| Formula | Space group | Case | Method | Remark | Result |
|---|---|---|---|---|---|
| HgInPTe | C2/m | (001) surface | ML-r2SCAN | - | E_vac − E_VBM 5.24 eV |
| Hf₀.₇₆Sc₀.₂₄O₁.₈₈ glass | - | - | ML-r2SCAN+rVV10 | a learned potential made the glass | energy of formation -3.76 eV per atom |
| SrAl2Ge2 | P-3m1 | (01-11) surface | ML-r2SCAN+rVV10 | - | work function φ 3.44 eV |
| InAs/Zn₀.₄₃₇₅Cd₀.₁₈₇₅Mg₀.₃₇₅Se₀.₅₆₂₅Te₀.₄₃₇₅ heterostructure, coherently strained to (001)-oriented InP | - | - | ML-HSE06 + spin-orbit coupling | this method failed a lab check | barrier height for holes going from InAs to Zn₀.₄₃₇₅Cd₀.₁₈₇₅Mg₀.₃₇₅Se₀.₅₆₂₅Te₀.₄₃₇₅ 0.68 eV |
| film of Lu₃Pt on HfSiO₄, interfacial oxygen 2 nm⁻² | - | - | ML-r2SCAN | a learned potential made the glass; this method failed a lab check | effective metal work function 3.73 eV |
| Ag2MnSiSe4 | Pmn21 | - | ML-r2SCAN+rVV10, without spin-orbit coupling, over all directions | - | average electron effective mass 0.216 m0 |
| Li₆V₂O₇ (lithium vanadium oxide) | P1̄ | - | ML-r2SCAN+U | - | effective mass (holes) 7.3 m0 |
| KInMo₂O₈ (potassium indium molybdenum oxide) | P3̄m1 | (011̄1) facet, from the bulk band edges | ML-HSE06 | - | E_vac − E_VBM 8.89 eV |
| Hf2RhAu | C2/m | - | ML-r2SCAN | - | enthalpy of formation -0.73 eV per atom |
| amorphous Zr88Si8Ta4 oxide | - | - | ML-r2SCAN+rVV10 | a learned potential made the glass | ρ 5.41 g/cm^3 |
| NiB₃ (nickel boride) | Fmmm | (111) facet | ML-r2SCAN | - | E_surf 1.47 J/m^2 |
| CaSi on H-terminated diamond(110) | - | - | ML-r2SCAN with HSE06 band edges | this method failed a lab check | n-type Schottky barrier 3.73 eV |
| Ta₃Mn intermetallic | Immm | (011) facet | an ML model of the study of adsorption in HSE06+D4 (starting from r2SCAN's structures) | - | S adsorption energy (HSE06+D4) -3.59 eV |
| Zn₆TiO₈ (zinc titanium oxide) | Fm3̄m | - | ML-r2SCAN, quasi-harmonic to first order | - | mean linear thermal expansion coefficient at room temperature from r2SCAN 12.3 ppm/°C |
| Ba3Cu2Fe2O5S2 | I4/mmm | - | ML-r2SCAN | without LO-TO splitting | ω_max(Γ) 640 1/cm |
| CaMg2As2 | P-3m1 | - | ML-r2SCAN+rVV10 | without LO-TO splitting | ω_max(Γ) 287 1/cm |
| InP/Cd₀.₈₇₅Mg₀.₁₂₅S₀.₈₁₂₅Te₀.₁₈₇₅ heterostructure, coherently strained to (001)-oriented InP | - | - | ML-HSE06 + spin-orbit coupling | this method failed a lab check | barrier height for holes going from InP to Cd₀.₈₇₅Mg₀.₁₂₅S₀.₈₁₂₅Te₀.₁₈₇₅ 0.38 eV |
| P4/mmm TiAl(001) on Pm-3m BaSnO3(100) | - | - | ML-r2SCAN+rVV10 | this method failed a lab check | W_sep 4.26 J/m^2 |
| Ge₀.₆₈Ti₀.₁₇Hf₀.₁Te₀.₀₅O₂ glass | - | - | ML-r2SCAN+rVV10 | a learned potential made the glass | energy of formation -2.15 eV per atom |
| CoCu₂GeO₄ | Pc | - | ML-HSE06 | - | estimated electronic band gap 1.32 eV |
| Sr-terminated orthorhombic perovskite-structured SrHfO₃ (010)–CuPd (110) interface | - | - | ML-r2SCAN+rVV10 with HSE06 band edges | - | n-type Schottky barrier 3.03 eV |
| Zn₂Sn₃Hg₂Au₄ intermetallic | Pnma | - | ML-r2SCAN+rVV10, from the Fermi surface | - | ⟨ħω_p⟩ 5.10 eV |
| Mg₆Zn₁₆N (magnesium zinc nitride) | Im3̄m | Znᵢ diffusion, path: the easiest | ML-r2SCAN on a learned potential's paths | - | E_m 0.15 eV |
| Ba2PdMoTe4 | P63/m | - | ML-r2SCAN | - | estimated electronic band gap 0.00 eV |
| LiMgAl | Fddd | - | ML-r2SCAN | - | plasma frequency ω_p 5.10 eV |
| Li₃TlCl₆ (lithium thallium chloride) | R3 | - | ML-r2SCAN and r2SCAN+rVV10 | - | clamped-ion dielectric permittivity ε(∞) 3.44 |
| lithium niobate-structured LiNbO₃ (112̄0)–Cu (001) interface | - | - | ML-r2SCAN+rVV10 | this method failed a lab check | W_sep 0.99 J/m^2 |
| Ta₄Rh₅Zn intermetallic | P4/mmm | - | ML-r2SCAN | - | K_0 243 GPa |
| La6Al35Zn24Ga5 | P4/mmm | - | ML-r2SCAN | - | K_0 83 GPa |
| Na2Cd6Ag4O9 | P63/mmc | - | ML-r2SCAN | - | average electron effective mass 0.31 m0 |
| Hf₀.₆Ta₀.₄OxNy glass (N/(N+O) = 0.5) | - | - | ML-r2SCAN+rVV10 | a learned potential made the glass | E-modulus 160 GPa |
| Zr₀.₈Ti₀.₂O₂ deposited on SiGe₃ | - | - | ML-r2SCAN with hybrid band edges | a learned potential made the glass; this method failed a lab check | conduction band offset (Zr₀.₈Ti₀.₂O₂ relative to SiGe₃) 1.46 eV |